Surrogate-model predictions for real and hypothetical materials:

We ran ML-r2SCAN+rVV10 on the (1-10) surface of LiP15 (P-1) and found that its estimated surface gap is 1.48 eV.
When Li5ZrP3 (C2/c) is calculated with ML-DFT-r2SCAN, the energy separation to the next conduction band is 0.29 eV.
When La2PtZn3Ge4 (P-4m2) is calculated with ML-DFT-r2SCAN, the interband part of Im ε(ω) at a photon energy of 2 eV is 24.6.
When MgSi4Ni13Ge5 (C2/c) is calculated with ML-DFT-r2SCAN, the hyperbolic spectral bandwidth Δ(ħω) is 0.000 eV.